Machine-learning estimates, not calculations

Compound  System  Method  Binding energy (positive if they attract) (Te_O(0) + vanadium_i(+2) → Te_O–vanadium_i(+2)) [eV]
monoclinic HfO2  defect pair of vanadium in an interstitial position and a substitutional tellurium impurity at the oxygen site  ML-predicted DFT-HSE06  0.53